Machine-learning estimates, not calculations

[estimated r2SCAN+rVV10] TaAs2 (20-1)/Au (100) junction: work of separation = 1.9 J/m²
[estimated r2SCAN+rVV10] Sr (001) on top of B-terminated MgB2 (0001) (aluminium diboride structure) (remark: this method has passed no lab check, and failed one on pairs that react): work of separation = 2.74 J/m²
[estimated r2SCAN+rVV10] P4/mbm YB4(100) on P-3m1 CaMg2N2(0001) (remark: this method failed a lab check: work of separation): work of separation = 1.25 J/m²
[estimated r2SCAN+rVV10] P63/mmc Be(0001) on F-43m ZnSe(111)B (remark: this method failed a lab check: work of separation): work of separation = 0.73 J/m²
[estimated r2SCAN+rVV10] P42/mnm CrO2(110) on I41/amd GdVO4(100) (remark: this method failed a lab check: work of separation): work of separation = 1.48 J/m²
[estimated r2SCAN+rVV10] B13C2 (01-12)/IrSi (011) junction: work of separation = 3.6 J/m²
[estimated r2SCAN+rVV10] TiAlN2 (001) [rock salt (100)]/KF (100) junction (remark: this method failed a lab check: work of separation): work of separation = 0.62 J/m²
[estimated r2SCAN+rVV10] P63/mmc Co(10-10) on P4/nmm LaCuOSe(102) (remark: this method failed a lab check: work of separation): work of separation = 1.46 J/m²
[estimated r2SCAN+rVV10] HfB2 (10-11)/In2Ge2O7 (010) junction (remark: this method failed a lab check: work of separation): work of separation = 1.95 J/m²
[estimated r2SCAN+rVV10] P6/mmm SrAg5(10-10) on I4/mcm W2B(001): work of separation = 2.83 J/m²
[estimated r2SCAN+rVV10] Ni3Sn4 (100)/TiSi (110) junction: work of separation = 2.8 J/m²
[estimated r2SCAN+rVV10] Ta (100)/Ge (100) junction (remark: this method failed a lab check: work of separation): work of separation = 3.38 J/m²
[estimated r2SCAN+rVV10] WTe2 (001)/Rb2Te (111) junction (remark: this method failed a lab check: work of separation): work of separation = 0.24 J/m²
[estimated r2SCAN+rVV10] P63/mmc WS2(0001) on F-43m CdS(100): work of separation = 0.29 J/m²
[estimated r2SCAN+rVV10] Immm K2PtS2(011) on Pa-3 RuS2(100): work of separation = 0.44 J/m²
[estimated r2SCAN+rVV10] Fm-3m Cs2TeBr6(111) on P63mc ZnS(0001)B: work of separation = 0.25 J/m²